Learned estimates of DFT results for possibly hypothetical materials (not simulated directly)

## triclinic Si$_2$Sn$_2$Y$_3$ in P1
ML-r2SCAN results
predicted E$_g$: 0.00 eV

## orthorhombic Al$_2$CrTi$_3$ in Cmmm
ML-r2SCAN results
predicted E$_g$: 0.00 eV

## orthorhombic AuGeMg$_{14}$ in Amm2
ML-r2SCAN results
predicted E$_g$: 0.00 eV

## orthorhombic CdK$_2$Mg$_2$S$_4$ in Pbcn
ML-r²SCAN+rVV10 results
predicted E$_g$: 3.11 eV